Q: What does ML-r²SCAN+rVV10 shifted to the HSE06 gap give for YSBr (space group Pmmn, #59)?
A: The static index of refraction (electronic only) is 2.10.

Task: estimate the ML-DFT-HSE06 result for SrSbTeO<sub>6</sub> (space group C2, #5).
Answer: estimated minimum vertical gap between the valence and conduction bands 1.76 eV